ML estimates (not calculations):

According to ML-r2SCAN+rVV10, a stack of two VCl2 monolayers (remark: this method failed a lab check) has a separation work of 0.203 J/m². According to ML-r2SCAN+U, Ba2HgS6Te [I4/m] has an effective mass of holes of 0.85 m_e. According to an ML model of a dielectric-dependent hybrid with spin–orbit coupling, a BaSnO3/Ba0.5Sr0.5Hf0.25Ti0.75O3 heterostructure, pseudomorphic on BaTiO3(001) (remark: this method failed a lab check) has a ΔEc (second layer relative to the first layer) of 0.63 eV. According to ML-r²SCAN, La3Zn10Ni3 intermetallic [Amm2] has a bulk modulus of 84 GPa. At the ML-HSE06 with spin–orbit coupling level, an InxGa1−xAs (x = 0.6875)/Al0.9375Ga0.0625As0.6875P0.3125 heterostructure, pseudomorphic on GaAs(001) (remark: this method failed a lab check) shows a ΔEv (first layer relative to the second layer) of 0.86 eV. At the ML-r²SCAN level, Co47Fe46Nb7 metallic glass (remark: a learned potential made the glass) shows a gravimetric density of 8.32 g/cm3. According to ML-r2SCAN with HSE06 band edges, a Pt2Ge/AlN(10-10) Schottky contact (remark: this method failed a lab check) has a Schottky barrier Φn of 2.89 eV. At the ML-r²SCAN level, the (010) surface of FeMg2Au intermetallic [Ibam] shows an E_ads(H) from r2SCAN of -0.23 eV.